ZnSnRh2Cl2O10 (Cm) | ML-r2SCAN + SOC | conduction band spin splitting parameter αc 0.081 eV Å
C9H3BrOSe2 (P-1) | ML-r2SCAN + SOC | conduction band spin splitting parameter αc 0.000 eV Å
C16Cl8F8Br4S2 (P-1) | ML-r2SCAN + SOC | conduction band spin splitting parameter αc 0.000 eV Å
Nb4STe9I4 (C2/c) | ML-r2SCAN + SOC | conduction band spin splitting parameter αc 0.000 eV Å
MoO(As2O7) (Pnma) | ML-r2SCAN + SOC | conduction band spin splitting parameter αc 0.000 eV Å
P2XeClF13 (P2/c) | ML-r2SCAN + SOC | conduction band spin splitting parameter αc 0.000 eV Å
RbAg2Cl3 (Immm) | ML-r2SCAN + SOC | conduction band spin splitting parameter αc 0.000 eV Å
Cu2MgSn2S5 (Cm) | ML-r2SCAN + SOC | conduction band spin splitting parameter αc 0.231 eV Å
CaCuTaSe4 (P21/m) | ML-r2SCAN + SOC | conduction band spin splitting parameter αc 0.000 eV Å
Ra3Al2P4 (R-3) | ML-r2SCAN + SOC | conduction band spin splitting parameter αc 0.000 eV Å
Se14H24P2O16Te2 (P-1) | ML-r2SCAN + SOC | conduction band spin splitting parameter αc 0.000 eV Å
Mn2CeO4 (Pbam) | ML-r2SCAN + SOC | conduction band spin splitting parameter αc 0.000 eV Å
Fr2CsTlBr6 (P-1) | ML-r2SCAN + SOC | conduction band spin splitting parameter αc 0.000 eV Å
CaSiO2 (Pmmn) | ML-r2SCAN + SOC | conduction band spin splitting parameter αc 0.000 eV Å
Rb4UO5 (I4/m) | ML-r2SCAN + SOC | conduction band spin splitting parameter αc 0.000 eV Å
SrCa2Sb2 (P-3m1) | ML-r2SCAN + SOC | conduction band spin splitting parameter αc 0.000 eV Å
Si11H18F3SO3 (P21/m) | ML-r2SCAN + SOC | conduction band spin splitting parameter αc 0.000 eV Å
CsIn(SO4)2 (C2/m) | ML-r2SCAN + SOC | conduction band spin splitting parameter αc 0.000 eV Å
ordered K0.8Li0.2I (I4/mmm) | ML-r2SCAN + SOC | conduction band spin splitting parameter αc 0.000 eV Å
IrSbBr6 (C2) | ML-r2SCAN + SOC | conduction band spin splitting parameter αc 0.159 eV Å
LiBiS2 (R-3m) | ML-r2SCAN + SOC | conduction band spin splitting parameter αc 0.000 eV Å
Cd2SiTe4 (I-42m) | ML-r2SCAN + SOC | conduction band spin splitting parameter αc 0.124 eV Å
Sb4OTe9I4 (C2/c) | ML-r2SCAN + SOC | conduction band spin splitting parameter αc 0.000 eV Å
K2TiI2Br4 (C2/m) | ML-r2SCAN + SOC | conduction band spin splitting parameter αc 0.000 eV Å